Estimates from a network trained on simulations for real and hypothetical materials (not first-principles results)

P6₃/mmc MoS₂ (0001) grown on P6₃/mmc GaS (0001)
functional: ML-r2SCAN+rVV10 with HSE06 band edges
valence band lineup (MoS₂ measured from GaS): 0.41 eV

P42/mnm MnF2(100) on C2/c Rb2PaF7(001), fit 2
functional: ML-r2SCAN+rVV10 with HSE06 band edges
valence band lineup (MnF₂ measured from Rb₂PaF₇): 3.09 eV

Fm3̄m KCl (100) grown on Pn3̄m Cu₂O (111)
functional: ML-r2SCAN+rVV10 with HSE06 band edges
valence band lineup (KCl measured from Cu₂O): -3.33 eV

Pm-3m CsHgF3(110) on P63mc InN(11-20)
functional: ML-r2SCAN+rVV10 with HSE06 band edges
valence band lineup (CsHgF₃ measured from InN): -0.90 eV

Fm3̄m KI (110) grown on P4₂/mnm TiO₂ (110), coincidence cell 3
functional: ML-r2SCAN+rVV10 with HSE06 band edges
valence band lineup (KI measured from TiO₂): 1.36 eV

I4/mmm Ca2ZnN2(001) on P21/m V2O5(001)
functional: ML-r2SCAN+rVV10 with HSE06 band edges
valence band lineup (Ca₂ZnN₂ measured from V₂O₅): 1.95 eV

Fm3̄m KCl (110) grown on R3̄c IrF₃ (101̄4)
functional: ML-r2SCAN+rVV10 with HSE06 band edges
valence band lineup (KCl measured from IrF₃): -2.10 eV

Cmc2₁ K₂Se₃ (110) grown on R3̄m KErTe₂ (101̄4)
functional: ML-r2SCAN+rVV10 with HSE06 band edges
remark: 4f levels left out
valence band lineup (K₂Se₃ measured from KErTe₂): -0.77 eV

I4̄2m Cu₂ZnGeS₄ (001) grown on I4̄2m Cu₂CdSiTe₄ (001)
functional: ML-r2SCAN+rVV10 with HSE06 band edges
valence band lineup (Cu₂ZnGeS₄ measured from Cu₂CdSiTe₄): -0.38 eV

F-43m InSb(100) on P4/nmm Bi2OS2(001)
functional: ML-r2SCAN+rVV10 with HSE06 band edges
valence band lineup (InSb measured from Bi₂OS₂): 1.43 eV

P-3m1 CaI2(0001) on P-3m1 La2O3(0001)
functional: ML-r2SCAN+rVV10 with HSE06 band edges
valence band lineup (CaI₂ measured from La₂O₃): -0.69 eV

Fm-3m NaF(100) on Cmc21 BaMgF4(010)
functional: ML-r2SCAN+rVV10 with HSE06 band edges
valence band lineup (NaF measured from BaMgF₄): 1.02 eV

Cmcm SnSe(010) on I-42d AgAlTe2(110)
functional: ML-r2SCAN+rVV10 with HSE06 band edges
valence band lineup (SnSe measured from AgAlTe₂): 0.50 eV

P6₃mc PbI₂ (0001) [4H polytype] grown on P4₂/mnm CoF₂ (100)
functional: ML-r2SCAN+rVV10 with HSE06 band edges
valence band lineup (PbI₂ measured from CoF₂): 1.37 eV

Fm-3m CaF2(111) on I-42d CuInSe2(101)
functional: ML-r2SCAN+rVV10 with HSE06 band edges
valence band lineup (CaF₂ measured from CuInSe₂): -4.81 eV

P6₃/mmc MoSe₂ (0001) grown on Pnma CaH₂ (001)
functional: ML-r2SCAN+rVV10 with HSE06 band edges
valence band lineup (MoSe₂ measured from CaH₂): 0.09 eV

F4̄3m ZnS (110) grown on Fd3̄m Si (100)
functional: ML-r2SCAN+rVV10 with HSE06 band edges
valence band lineup (ZnS measured from Si): -1.62 eV

R-3m RbTbSe2(10-14) on C2221 BaNb2O6(010)
functional: ML-r2SCAN+rVV10 with HSE06 band edges
remark: 4f levels left out
valence band lineup (RbTbSe₂ measured from BaNb₂O₆): 3.04 eV

R3̄m RbPrSe₂ (101̄4) grown on Fm3̄m Li₂O (111)
functional: ML-r2SCAN+rVV10 with HSE06 band edges
remark: 4f levels left out
valence band lineup (RbPrSe₂ measured from Li₂O): 1.01 eV

Pmc21 AlInN2(010) [wurtzite (10-10)] on F-43m GaAs(100)
functional: ML-r2SCAN+rVV10 with HSE06 band edges
valence band lineup (AlInN₂ measured from GaAs): -1.43 eV

R3̄c InF₃ (011̄2) grown on Pnma SrSnO₃ (010)
functional: ML-r2SCAN+rVV10 with HSE06 band edges
valence band lineup (InF₃ measured from SrSnO₃): -2.91 eV

R3̄m Bi₂Se₃ (0001) grown on I4/mmm CaO₂ (001)
functional: ML-r2SCAN+rVV10 with HSE06 band edges
valence band lineup (Bi₂Se₃ measured from CaO₂): 0.69 eV

Fm3̄m RbBr (110) grown on Fm3̄m MgSe (100)
functional: ML-r2SCAN+rVV10 with HSE06 band edges
valence band lineup (RbBr measured from MgSe): -2.16 eV

Ama2 Sr₂SnS₄ (100) grown on Fm3̄m RbI (110)
functional: ML-r2SCAN+rVV10 with HSE06 band edges
valence band lineup (Sr₂SnS₄ measured from RbI): 0.23 eV